Q: What does ML-DFT (r2SCAN) give for CaSmGa4 (Cmmm) (remark: 4f levels left out)?
A: The estimated bandgap is 0.00 eV.

Q: What does ML-DFT (r2SCAN) give for MgY6Si2S14 (R3)?
A: The estimated bandgap is 2.72 eV.

Task: estimate the ML-r²SCAN+rVV10 result for PtC4N2H16Cl6 (Immm).
Answer: CBM effective mass 1.98 m0

Q: What does ML-r²SCAN+rVV10 with HSE06 band edges give for I4mm Pb2ZrTiO6(110) [perovskite (100)] on Fm-3m RbBr(100)?
A: The valence-band offset (Pb2ZrTiO6 minus RbBr) is 0.80 eV.

Task: estimate the ML-DFT (r2SCAN) result for a (100)-oriented surface of Ir8Co8Al6Si7 (Fm-3m).
Answer: specific surface energy 2.15 J/m^2

Task: estimate the ML model of the study of a defect (r²SCAN+rVV10, against HSE06's band edges) result for the Fe interstitial in PbI2 (P-3m1) (remark: further charges may be stable).
Answer: E_f(defect) at E_F = (E_V + E_C)/2 for the most favorable chemical potentials 1.41 eV

Task: estimate the ML-r²SCAN+rVV10 with HSE06 band edges result for a native Te interstitial in ZrLi2Te3 (C2/m) (growth conditions giving the lowest defect formation energy) (remark: further charges may be stable).
Answer: energy of defect formation with the Fermi level at the gap centre 1.98 eV

Task: estimate the ML-r²SCAN with HSE06's shift result for melt-quenched amorphous silicon aluminum lanthanum bismuth oxide (Al/(Si+Al+La+Bi) = 0.29, La/(Si+Al+La+Bi) = 0.2, Bi/(Si+Al+La+Bi) = 0.19) (remark: a learned potential made the glass; this method failed a lab check).
Answer: estimated Tauc-plot optical bandgap 4.49 eV

Q: What does ML-hybrid DFT (HSE06) give for F at the O position in SrBa2O3 (Immm) (remark: further charges may be stable)?
A: The trap level E_t − E_v (1+/0) is 3.57 eV.

Task: estimate the ML model of a learned potential result for amorphous Ni30Si30Mg20La20 oxide.
Answer: density 4.02 g/cc

Q: What does ML-DFT (r2SCAN) give for NiMo2PbWS2O14 (P-1)?
A: The estimated bandgap is 1.01 eV.

Q: What does ML-DFT (r2SCAN) give for Ca5Mg2Zn (Pbam)?
A: The enthalpy of formation is -0.06 eV/atom.

Q: What does ML-r²SCAN+rVV10 with HSE06 band edges give for SnS monolayer/RuAl(110) (remark: this method failed a lab check)?
A: The Φ_Bn is 0.92 eV.

Task: estimate the ML-hybrid DFT (HSE06) result for a (001)-oriented surface of AlSc6NaO10 (Imm2) (from the bulk band edges).
Answer: VBM depth below vacuum 3.49 eV

Q: What does ML-r²SCAN+U give for a (100)-oriented surface of LiYC2O6 (I-42d) (from the bulk band edges)?
A: The VBM depth below vacuum is 7.56 eV.

Task: estimate the ML-r²SCAN+rVV10 result for a film of HoMg(110) on GaP(110) (remark: this method failed a lab check).
Answer: work per unit area to separate the interface into two free surfaces 2.46 J/m^2

Q: What does ML-RPBE give for a (10-10)-oriented surface of Er3PS3 (P6_3/m)?
A: The E_ads of OH (RPBE) is -0.74 eV.

Q: What does ML-DFT (r2SCAN) give for Zr2NiP (P-4m2)?
A: The intraband plasma frequency is 2.99 eV.

Task: estimate the ML-r²SCAN with HSE06 band edges result for C at the Sb position in NbSbO4 (Pna2_1) (growth conditions giving the lowest defect formation energy) (remark: further charges may be stable).
Answer: energy of defect formation with the Fermi level at the gap centre 2.51 eV

Task: estimate the ML-DFT (r2SCAN) result for AcSc2Zn6Sn3Au (P-4m2).
Answer: intraband plasma frequency 2.91 eV

Q: What does ML-r²SCAN with HSE06 band edges give for Ba on Cs's site in Cs2UO2(P2O7) (Pmmn) (remark: further charges may be stable)?
A: The trap level E_t − E_v (1+/0) is 3.13 eV.

Q: What does ML-revTPSS give for La2MgCN2 (R-3m)?
A: The estimated bandgap is 0.00 eV.

Task: estimate the ML-DFT (r2SCAN) result for PdNa2O2 (Fmm2).
Answer: incompressibility 76 GPa

Task: estimate the ML-DFT (r2SCAN) result for Cu2Ni2Sr3As4 (P-3m1).
Answer: incompressibility 73 GPa